Learned estimates of DFT results for possibly hypothetical materials.

Q: What does ML-r²SCAN+U on a learned potential's paths give for Sr migration by the vacancy mechanism in SrNi4O8 [R-3m] (charge: 2, path: the easiest)?
A: The migration barrier is 0.91 eV.